Machine-learning estimates, not calculations

| formula | symmetry | case | theory | migration barrier [eV] |
|---|---|---|---|---|
| zincblende ZnSe | - | vacancy-assisted diffusion of substitutional Sb on Zn sites, -1 charge state | ML-estimated r2SCAN meta-GGA | 1.65 |
| corundum Al2O3 | - | Sn hopping between interstitial positions, +2 charge state | estimated r2SCAN meta-GGA | 2.58 |
| zincblende GaAs | - | vacancy-assisted diffusion of substitutional C on As sites, -2 charge state | ML-estimated r2SCAN meta-GGA | 2.58 |
| 4H-SiC | - | vanadium hopping between interstitial positions, +2 charge state | ML-r2SCAN meta-GGA | 3.07 |
| diamond-cubic Ge | - | Pd hopping between interstitial positions, +1 charge state | surrogate r2SCAN meta-GGA | 0.12 |
| CaF2 | Fm-3m | Ni migration by the interstitial mechanism, fluorite-type, charge +1 | ML-predicted r2SCAN meta-GGA | 1.52 |